Values estimated by a neural network for materials that may not exist:

ML-DFT-r2SCAN run on V9SiB18 (Immm) finished: resistivity at 300 K = 18 μΩ cm
ML-DFT-r2SCAN run on Sc3Ni6Al2 (Im-3m) finished: resistivity at 300 K = 53 μΩ cm
ML-DFT-r2SCAN run on Sm2Rh2B (Immm) finished: resistivity at 300 K = 52 μΩ cm
ML-DFT-PBEsol run on ZnCo4CuGe4 (Pmma) finished: resistivity at 300 K = 14 μΩ cm
ML-DFT-PBEsol run on NiPt3 (P4/mmm) finished: resistivity at 300 K = 7 μΩ cm
ML-DFT-r2SCAN run on ZrPtB (P-62m) finished: resistivity at 300 K = 70 μΩ cm
ML-DFT-PBEsol run on FeCo2Pt2 (Pmm2) finished: resistivity at 300 K = 6 μΩ cm
ML-DFT-r2SCAN run on Hf5BO4 (R-3m) finished: resistivity at 300 K = 63 μΩ cm
ML-DFT-PBEsol run on Ca3Ir2Si3 (Pnma) finished: resistivity at 300 K = 79 μΩ cm
ML-DFT-r2SCAN run on Tb4Mn7Sb6 (Im-3m) finished: resistivity at 300 K = 106 μΩ cm
ML-DFT-PBEsol run on MgGa (R-3c) finished: resistivity at 300 K = 14 μΩ cm
ML-DFT-r2SCAN run on Hf5Cu2GeTe11 (P4/mmm) finished: resistivity at 300 K = 79 μΩ cm